crystalline V3Ti on amorphous ZrO2 | ML-r2SCAN meta-GGA (remark: a learned potential made the glass; this method failed a lab check) | metal gate effective work function: 3.61 eV
crystalline W$_3$Ag/amorphous zirconia interface, with 7 interfacial O atoms per nm² | ML-r2SCAN meta-GGA (remark: a learned potential made the glass; this method failed a lab check) | metal gate effective work function: 4.54 eV
crystalline LuAlN$_2$/amorphous hafnium silicate interface, with 7 interfacial O atoms per nm² | ML-r2SCAN meta-GGA (remark: a learned potential made the glass; this method failed a lab check) | metal gate effective work function: 4.52 eV
barium monosilicide/amorphous zirconia interface, with 2 interfacial O atoms per nm² | ML-r2SCAN meta-GGA (remark: a learned potential made the glass; this method failed a lab check) | metal gate effective work function: 3.55 eV
Zr3Zn on amorphous Al2O3 | ML-r2SCAN meta-GGA (remark: a learned potential made the glass; this method failed a lab check) | metal gate effective work function: 3.71 eV
largely disordered LuTi/amorphous zirconia interface, with 7 interfacial O atoms per nm² | ML-r2SCAN meta-GGA (remark: a learned potential made the glass; this method failed a lab check) | metal gate effective work function: 3.44 eV
Pt$_3$Os/amorphous zirconia interface | ML-r2SCAN meta-GGA (remark: a learned potential made the glass; this method failed a lab check) | metal gate effective work function: 4.91 eV
largely disordered strontium/amorphous silica interface | ML-r2SCAN meta-GGA (remark: a learned potential made the glass; this method failed a lab check) | metal gate effective work function: 2.82 eV
crystalline HfLu/amorphous alumina interface, with 7 interfacial O atoms per nm² | ML-r2SCAN meta-GGA (remark: a learned potential made the glass; this method failed a lab check) | metal gate effective work function: 3.13 eV
Mo$_3$Y/amorphous silica interface | ML-r2SCAN meta-GGA (remark: a learned potential made the glass; this method failed a lab check) | metal gate effective work function: 3.37 eV
Ga$_3$Mg/amorphous zirconia interface | ML-r2SCAN meta-GGA (remark: a learned potential made the glass; this method failed a lab check) | metal gate effective work function: 3.67 eV
largely disordered LuLa/amorphous hafnium oxide interface | ML-r2SCAN meta-GGA (remark: a learned potential made the glass; this method failed a lab check) | metal gate effective work function: 3.35 eV
Ag$_3$Zn/amorphous zirconia interface, with 2 interfacial O atoms per nm² | ML-r2SCAN meta-GGA (remark: a learned potential made the glass; this method failed a lab check) | metal gate effective work function: 4.57 eV
Mn$_3$Al/amorphous zirconia interface | ML-r2SCAN meta-GGA (remark: a learned potential made the glass; this method failed a lab check) | metal gate effective work function: 3.93 eV
crystalline MoZn/amorphous hafnium oxide interface | ML-r2SCAN meta-GGA (remark: a learned potential made the glass; this method failed a lab check) | metal gate effective work function: 4.01 eV
Be$_3$Nb/amorphous silica interface | ML-r2SCAN meta-GGA (remark: a learned potential made the glass; this method failed a lab check) | metal gate effective work function: 3.91 eV